GeSeO₅ in P2₁, no. 4 by ML-r²SCAN => predicted energy gap 2.8 eV
In₂Zn₃O₆ in P2₁/m, no. 11 by ML-r²SCAN => predicted energy gap 1.2 eV
ErSbTe3 in Pna21 by ML-r²SCAN+rVV10 (remark: 4f levels left out) => predicted energy gap 0.9 eV
Al₂Ba₂Te₅ in Aea2, no. 41 by ML-r²SCAN => predicted energy gap 2.0 eV
BaRhAsF in Imm2 by ML-r²SCAN => predicted energy gap 0.0 eV
Ga₃Zn₂Ba in P6/mmm, no. 191 by ML-r²SCAN => predicted energy gap 0.0 eV
Be₂SiS₄ in P2₁, no. 4 by ML-r²SCAN+rVV10 => predicted energy gap 3.2 eV
Ge₂AuN in Cmm2, no. 35 by ML-r²SCAN => predicted energy gap 0.0 eV
Ba4CoRh3 in Fddd by ML-r²SCAN => predicted energy gap 0.0 eV
Sn₄GeSe₂I in P2/m, no. 10 by ML-r²SCAN => predicted energy gap 0.0 eV
Be₄Co₃Fe in P4/mmm, no. 123 by ML-r²SCAN => predicted energy gap 0.0 eV
MgThAsN in R3̄m, no. 166 by ML-r²SCAN => predicted energy gap 1.5 eV